crystal & symmetry & functional & imaginary part of the interband dielectric function at 1.5 eV \\
\hline
CuAu$_{2}$GeTe$_{4}$ & I$\bar{4}$2m & ML-r2SCAN+rVV10 & 8 \\
La$_{2}$YCu$_{2}$Sc$_{7}$ & R$\bar{3}$m & ML-r2SCAN & 27 \\
Ni2RhSn4 & R-3m & ML-r2SCAN & 18 \\
RhIrCuSi & F-43m & ML-r2SCAN & 22 \\
Ba$_{4}$CaZn$_{4}$Ag$_{4}$O$_{3}$ & Fmm2 & ML-r2SCAN & 12 \\
ZnGaAl & P4/nmm & ML-r2SCAN & 45 \\
In$_{3}$Te$_{2}$S & P$\bar{3}$m1 & ML-r2SCAN+rVV10 & 4.9 \\
Th$_{3}$As & Pbcm & ML-r2SCAN & 38 \\
Ce$_{2}$OsGe$_{2}$ & C2/m & ML-r2SCAN & 21 \\
Sc$_{4}$SbAg$_{3}$ & Pmmm & ML-r2SCAN & 14 \\
La2SnGe & P21/m & ML-r2SCAN & 16 \\
Ti$_{2}$AuAl$_{3}$ & R$\bar{3}$m & ML-r2SCAN & 24 \\